Learned estimates of DFT results for materials that may not exist (not calculations):

When CsMnInTe3 (space group C2/c, no. 15) is calculated with ML-DD-r2SCANH with spin-orbit coupling, the offset of the lowest direct gap above the band gap computed with DD-r²SCANH is 0.040 eV. When Cu on the Sn site (Cu_Sn) in CaGa25SnAs27 (space group R3m, no. 160) is calculated with ML-r2SCAN, against HSE06's band edges, the depth of the defect's deepest level from the nearer band edge is 0.329 eV. When ZrNiSn2Se3S3 (space group Cc, no. 9) is calculated with ML-r2SCAN with spin–orbit coupling, the spin-splitting coefficient α for conduction electrons is 0.1735 eV Å. We ran ML-r2SCAN+U on Na2FeSbO6 (space group P21/c, no. 14) and found that its formation energy per atom including spin-orbit coupling is -1.55 eV atom⁻¹. We ran ML-HSE06 hybrid DFT on Be on the Al site (Be_Al) in Al2O3 (space group R-3c, no. 167) (remark: further charges may be stable) and found that its trap depth E_c − E_t (0/+1) is 7.38 eV. When Mn2Nb15GaGe9 (space group P3) is calculated with ML-r2SCAN meta-GGA (remark: probably metallic, and in good metals electrons carry most of the heat), the lower limit of lattice thermal conductivity is 1.10 W/m-K. We ran ML-r2SCAN meta-GGA on BaSm2Al2O7 (space group I4/mmm, no. 139) and found that its hole eff. mass (ab plane) is 1.22 m0. When As2S3 (space group C2/m, no. 12) is calculated with ML-r2SCAN+D4, the estimated E_g^dir is 1.18 eV. When the (11-20) surface of ScSnSbO6 (space group P-31c) (from the bulk band edges) is calculated with ML-HSE06 hybrid DFT, the EA is 4.18 eV. We ran ML-r2SCAN+rVV10 with HSE06 band edges on ScAlCO (10-11) [R-3m] contacted by TaSi2 (10-10) [P6422] (remark: this method failed a lab check) and found that its p-SBH is 0.63 eV. When ordered ScTe0.5S0.5 (space group P63/mmc, no. 194) is calculated with ML-r2SCAN meta-GGA, the elastic stiffness constant C33 is 159 GPa. When Zr2MoRuN4 (space group Pmn21, no. 31) is calculated with ML-r2SCAN meta-GGA, the calculated density is 7.86 g/cm^3. When C12H12BN8Tl (space group P-1, no. 2) is calculated with ML-r2SCAN+rVV10 shifted to the HSE06 gap, the RI (long-wavelength limit) is 1.78. We ran ML-r2SCAN+rVV10 on HfC2Cl8 (space group C2/m, no. 12) and found that its estimated derivative of the band gap with respect to ln V is 1.01 eV. When Co2NbN2 (space group P4222, no. 93) is calculated with ML-r2SCAN meta-GGA, the phonon contribution to the Helmholtz free energy (T = 600 K) is -62 meV atom⁻¹. We ran ML-r2SCAN+U on V3Cu5Bi2O12 (space group P21/c) (at 300 K) and found that its tunnelling contribution as a percentage of thermal conductivity is 26.9.